Surrogate-model predictions

cubic NiAl(110)/orthorhombic CaBr₂(010) interface / ML-r²SCAN+rVV10 (remark: this method failed a lab check: work of separation) / work of separation W_sep: 0.3 J/m²